- Er3 F1 O10 Si3 (P21/c): ML-r2SCAN (remark: without LO-TO splitting) top zone-centre optical mode 1102 cm⁻¹
- Cu1 Hf2 N1 (P63/mmc): ML-r2SCAN resistivity ρ at 300 K 50 micro-ohm cm